# ML estimates for known or invented materials (not simulated directly)

We ran ML-r2SCAN+rVV10 with HSE06 band edges on the PtSn(101̄0)/GaP(100) contact (remark: this method failed a lab check) and found that its n-type Schottky barrier height is 1.44 eV.

We ran ML-r2SCAN+rVV10 on amorphous Si91Te9 oxide (remark: a learned potential made the glass) and found that its formation energy relative to the pure elements is -2.81 eV atom⁻¹.